The (01-12) surface plane of Zr6ScFe3Cu2O2 [R-3m, rhombohedral] was studied in ML-r²SCAN, where its surface energy equals 1.88 J/m2.
Sb(0001)/LiTaO3(10−10) was studied in ML-r2SCAN+rVV10 with HSE06 band edges, where its electron barrier equals 1.78 eV.
Within ML-r2SCAN on a learned potential's paths, Hf migration by the vacancy mechanism in HfAs2O7 [P212121] (charge: 3, path: the easiest) is found to have a migration barrier of 2.47 eV.
Within ML-r²SCAN, ZnAl3 [Pnma, orthorhombic] is found to have a formation energy of 0.07 eV/atom.
The (101) surface plane of Sr5Al6In4Te10S10 [Cccm, orthorhombic] (from the bulk band edges) was studied in ML-HSE, where its ionization potential equals 5.99 eV.
Within ML-r2SCAN+rVV10, monolayer GaSe on Fe(110) is found to have a unrelaxed work of separation of 1.07 J/m².
HfRhAs [F-43m, cubic] was studied in ML-r²SCAN, where its mean lattice thermal conductivity with one isotope of each element at 300 K by the Boltzmann equation in r2SCAN equals 18.8 W/(m K).
Within ML-r²SCAN, the neutral point defect V_{Fe} in Hf3RhFe8 [R3m, rhombohedral] (Fe-rich conditions) is found to have a formation energy of 2.22 eV.
Within ML-r2SCAN+rVV10, the (001) surface plane of YAlSe [P4/nmm, tetragonal] is found to have a surface energy of 0.42 J/m2.
The (010) surface plane of WMo4Ga [Cmmm, orthorhombic] was studied in ML-r²SCAN, where its surface energy equals 2.45 J/m2.
Within ML-r²SCAN, Al2Pt5Fe [Pbam, orthorhombic] is found to have a plasma frequency of 2.62 eV.
Within ML-r2SCAN and r2SCAN+rVV10, C16H18RuS2 [P-1, triclinic] is found to have a static dielectric constant of 4.21.
Within ML-r2SCAN with HSE06's shift, amorphous 51.4HfO2-18.2In2O3-16.9K2O-13.5CaO (mol%) (remark: a learned potential made the glass; this method failed a lab check) is found to have an estimated Tauc gap of 3.97 eV.
the Ir3Si(001)/Cu(100) interface, fit 2 was studied in ML-r2SCAN+rVV10 (remark: this method failed a lab check), where its work of separation equals 4.23 J/m².
Within ML-r2SCAN+rVV10, Sb(0001) on AlF3(10−10) (rhombohedral trifluoride structure) (remark: this method failed a lab check) is found to have a work of separation of 0.19 J/m².
Ca0.5Pb0.5Zr0.25Ti0.75O3/Ba0.5Pb0.5HfO3 on Sr0.5Pb0.5Zr0.75Sn0.25O3(001) was studied in an ML model of a dielectric-dependent hybrid + SOC (remark: this method failed a lab check), where its electron barrier from the first layer into the second equals 1.20 eV.